ML estimates for known or invented materials:

At the ML-r2SCAN+rVV10 with HSE06 band edges level, a film of CuS₂(100) on Ga₂AsP(100) [zincblende (110)] (remark: this method failed a lab check) shows a Schottky barrier to the conduction band of 1.3 eV.
At the ML-r2SCAN+rVV10 with HSE06 band edges level, a film of Cr₂AlC(0001) on Ga₂Te₅(100), fit 3 (remark: this method failed a lab check) shows a Schottky barrier to the conduction band of 1.1 eV.
At the ML-r2SCAN+rVV10 with HSE06 band edges level, Fm-3m LaMg3(110) on Pm-3m BaSnO3(100), fit 2 (remark: this method failed a lab check) shows a Schottky barrier to the conduction band of -0.9 eV.
At the ML-r2SCAN+rVV10 with HSE06 band edges level, a film of TaN(112̄0) (P6̄m2) on FeSi₂(201) (remark: this method failed a lab check) shows a Schottky barrier to the conduction band of 1.0 eV.
According to ML-r2SCAN+rVV10 with HSE06 band edges, a film of Pb(100) on AlGaAs₂(100) [zincblende (110)] (remark: this method failed a lab check) has a Schottky barrier to the conduction band of 1.1 eV.
At the ML-r2SCAN+rVV10 with HSE06 band edges level, a film of Pd₃Te₂(010) on BaMg₂P₂(101̄1) (remark: this method failed a lab check) shows a Schottky barrier to the conduction band of 0.9 eV.
At the ML-r2SCAN+rVV10 with HSE06 band edges level, a film of Ti₂O(101̄0) on ZnSiAs₂(100) (remark: this method failed a lab check) shows a Schottky barrier to the conduction band of 1.2 eV.
At the ML-r2SCAN+rVV10 with HSE06 band edges level, a film of Pd(100) on SbI₃(011̄2) (remark: this method failed a lab check) shows a Schottky barrier to the conduction band of 1.1 eV.
At the ML-r2SCAN+rVV10 with HSE06 band edges level, a film of Ir(100) on InN(112̄0) (remark: this method failed a lab check) shows a Schottky barrier to the conduction band of -0.7 eV.
At the ML-r2SCAN+rVV10 with HSE06 band edges level, a film of LaRu₂(110) on Ta₂O₅(100) (remark: this method failed a lab check) shows a Schottky barrier to the conduction band of 0.5 eV.
At the ML-r2SCAN+rVV10 with HSE06 band edges level, a film of TiSi(001) on KZnF₃(100) (remark: this method failed a lab check) shows a Schottky barrier to the conduction band of 1.9 eV.
According to ML-r2SCAN+rVV10 with HSE06 band edges, a film of Pt(100) on NaBr(100) (remark: this method failed a lab check) has a Schottky barrier to the conduction band of 2.1 eV.
At the ML-r2SCAN+rVV10 with HSE06 band edges level, a film of NbAs(001) on ferroelectric orthorhombic ZrO₂(100) (remark: this method failed a lab check) shows a Schottky barrier to the conduction band of 1.2 eV.
At the ML-r2SCAN+rVV10 with HSE06 band edges level, a film of ScNi₂(111) on SrCaSn(100), fit 3 (remark: this method failed a lab check) shows a Schottky barrier to the conduction band of 0.2 eV.
According to ML-r2SCAN+rVV10 with HSE06 band edges, Pm-3m TiRu(110) on C2/c Y2SiO5(10-1) (remark: this method failed a lab check) has a Schottky barrier to the conduction band of 1.9 eV.
At the ML-r2SCAN+rVV10 with HSE06 band edges level, a film of NbAs(001) on Bi₂TeO₅(100) (remark: this method failed a lab check) shows a Schottky barrier to the conduction band of 1.3 eV.
According to ML-r2SCAN+rVV10 with HSE06 band edges, a film of Dy(0001) on RbCaF₃(100) (remark: this method failed a lab check; 4f levels left out) has a Schottky barrier to the conduction band of 1.1 eV.
According to ML-r2SCAN+rVV10 with HSE06 band edges, a film of IrO₂(110) on Th₃P₄(100) (remark: this method failed a lab check) has a Schottky barrier to the conduction band of 0.3 eV.
According to ML-r2SCAN+rVV10 with HSE06 band edges, a film of IrO₂(100) on YScO₃(100) (remark: this method failed a lab check) has a Schottky barrier to the conduction band of 3.5 eV.
At the ML-r2SCAN+rVV10 with HSE06 band edges level, P4/mmm TiAl(001) on P-3m1 MgI2(0001) (remark: this method failed a lab check) shows a Schottky barrier to the conduction band of 0.6 eV.
At the ML-r2SCAN+rVV10 with HSE06 band edges level, a film of TbZn(110) on LuTaO₄(111̄) (remark: this method failed a lab check; 4f levels left out) shows a Schottky barrier to the conduction band of 1.0 eV.
According to ML-r2SCAN+rVV10 with HSE06 band edges, a film of 1T'-MoTe₂(001) on AlNbO₄(110) (remark: this method failed a lab check) has a Schottky barrier to the conduction band of 2.0 eV.
At the ML-r2SCAN+rVV10 with HSE06 band edges level, a film of RuAl(110) on BeS(110) (remark: this method failed a lab check) shows a Schottky barrier to the conduction band of 1.6 eV.
At the ML-r2SCAN+rVV10 with HSE06 band edges level, a film of hexagonal NbN(101̄1) on AlP(100), fit 2 (remark: this method failed a lab check) shows a Schottky barrier to the conduction band of 0.8 eV.
According to ML-r2SCAN+rVV10 with HSE06 band edges, a film of Sn(110) on PbSe(110) (remark: this method failed a lab check) has a Schottky barrier to the conduction band of -0.2 eV.
At the ML-r2SCAN+rVV10 with HSE06 band edges level, Pnma Pt3Ge2(101) on P42/mnm MgSb2O6(001) (remark: this method failed a lab check) shows a Schottky barrier to the conduction band of 0.9 eV.
According to ML-r2SCAN+rVV10 with HSE06 band edges, a film of WSi₂(001) on CsBr(100) (remark: this method failed a lab check) has a Schottky barrier to the conduction band of 2.9 eV.
According to ML-r2SCAN+rVV10 with HSE06 band edges, a film of Al(100) on InGaAs₂(001) [zincblende (100)] (remark: this method failed a lab check) has a Schottky barrier to the conduction band of 0.2 eV.
According to ML-r2SCAN+rVV10 with HSE06 band edges, P6422 TaSi2(10-10) on R-3m CuInO2(01-12) (remark: this method failed a lab check) has a Schottky barrier to the conduction band of 0.2 eV.
At the ML-r2SCAN+rVV10 with HSE06 band edges level, a film of ZrPtGe(001) on Bi₂Te₂S(0001) (remark: this method failed a lab check) shows a Schottky barrier to the conduction band of -0.7 eV.
According to ML-r2SCAN+rVV10 with HSE06 band edges, a film of Y₃Ge₅(011) on AgGaSe₂(110) (remark: this method failed a lab check) has a Schottky barrier to the conduction band of 0.2 eV.
According to ML-r2SCAN+rVV10 with HSE06 band edges, a film of ZrRu(111) on LiH(100) (remark: this method failed a lab check) has a Schottky barrier to the conduction band of 0.9 eV.